Estimates from a network trained on simulations for known or invented materials:

Calculations on Im3̄m Ta(100) on P6₃/mmc VP(101̄0) with ML-r²SCAN+rVV10 (remark: this method failed a lab check) yield a W_sep of 3.9 J m-2.